ML-DFT-r2SCAN gives Ru2IrO6 [P2_1/c] a ΔH_f of -1.11 eV atom⁻¹.
ML-DFT-r2SCAN gives a TiGa3 contact to InAlAs2 (001) an interfacial energy of 0.92 J m⁻².
ML-DFT-r2SCAN gives Na2Li2PbO4 [C2/m] (300 K) an isotopically pure lattice thermal conductivity of 4.2 W/mK.
ML-r2SCAN+D3 gives amorphous Sb26Si12Ga6Se56 (remark: a learned potential made the glass) a formation energy E_f of -0.28 eV atom⁻¹.
ML-DFT-r2SCAN predicts that AgHgAsS4 [Pna2_1] has an estimated E_g of 1.36 eV.
ML-DFT-r2SCAN predicts that NaMgPO4 [I-4] (remark: without LO-TO splitting) has an ω_max(Γ) of 1075 cm^-1.
ML-DFT-r2SCAN predicts that SrLaYInGa3O10 [R3c] has a modulus of rigidity of 76 GPa.
ML-r2SCAN+rVV10 with HSE06 band edges gives a Zn (0001)/Sr-ended SrSnO3 (010) stack an n-type barrier height of 0.42 eV.
ML-DFT-PBEsol predicts that ordered ScHf0.5Ti0.5Pt2 (01-18) [R-3m] has a work function Φ of 3.84 eV.
ML-DFT-r2SCAN predicts that a single silicon impurity atom in fcc Ag has a heat of solution with respect to the pure elemental solute of 0.88 eV.
ML-r2SCAN+rVV10 gives Cs5KI6 [C2/m] a modulus of rigidity of 4.87 GPa.
ML-DFT-r2SCAN gives GaAu7 [Fm-3m] a room-temperature resistivity of 11.3 μΩ-cm.
ML-DFT-r2SCAN gives Ti2FePtSb2 [I-42d] (300 K) an isotopically pure lattice thermal conductivity of 10.6 W/mK.
ML-DFT-r2SCAN gives Sn3AsW12 [R3] (remark: without LO-TO splitting) an ω_max(Γ) of 260 cm^-1.
ML-DFT-r2SCAN gives Sr2CoGaN (111) [P4/mmm] a work function Φ of 2.91 eV.
ML-r2SCAN+rVV10 gives BaAu2P4 (001)/tetragonal GeO2 (100) (remark: this method failed a lab check) a work of separation W_sep of 0.71 J m⁻².
ML-DFT-r2SCAN predicts that a neutral Ir vacancy in Ir19Al16Si26 [I4/mmm] (iridium-rich environment) has a ΔE_f of 0.13 eV.
ML-r2SCAN+rVV10 with HSE06 band edges predicts that a substitutional Nd impurity at the Cd site in Cd16Se3SO12 [Pmn2_1] (remark: further charges may be stable; 4f levels left out) has a (+/0) thermodynamic transition level above the valence band edge of 0.99 eV.
ML-DFT-r2SCAN gives K2MgSiO4 (120) [Pca2_1] a surface energy per unit area of 0.79 J m⁻².
ML-HSE06 with spin–orbit coupling gives InAs0.375P0.625/AlAs, (001) orientation, at the in-plane lattice constant of InAs (remark: this method failed a lab check) a barrier height for electrons going from InAs0.375P0.625 to AlAs of 0.53 eV.
ML-r2SCAN+rVV10 predicts that the CuZn (110)/monolayer PtTe2 junction has a work of separation without relaxation of 0.96 J m⁻².
ML-DFT-r2SCAN gives Th3CBi2 [Fddd] an estimated E_g of 0.00 eV.
ML-r2SCAN+rVV10 gives Cu3Sn2Sb3 [P-62m] (remark: without LO-TO splitting) an ω_max(Γ) of 185 cm^-1.
ML-r2SCAN+U gives orthorhombic LaCrO3 (121) a surface energy per unit area of 1.53 J m⁻².